ML estimates (not first-principles results):

Crystal & Space group & Method & Predicted band gap [eV] \\
\hline
antimony phosphate & No. 63 & ML-DD-RSH-CAM & 6.14 \\
Mg7GeMo16S56 & P1 & ML-HSE06 & 1.45 \\
NaSr$_{39}$Cu$_{15}$ThO$_{64}$ & No. 1 & ML-HSE06 & 1.65 \\
Ba$_3$InGaSn$_2$ & No. 31 & ML-HSE06 & 0.00 \\
Ti$_8$V$_7$Fe$_8$Ru$_8$W & No. 160 & ML-HSE06 & 0.00 \\
dicalcium silicate & No. 148 & ML-HSE06 & 5.67 \\
K$_2$BiBaO$_6$ & No. 148 & ML-HSE06 & 0.86 \\
N$_{18}$H$_{10}$Cl$_2$ & No. 131 & ML-HSE06 & 3.83 \\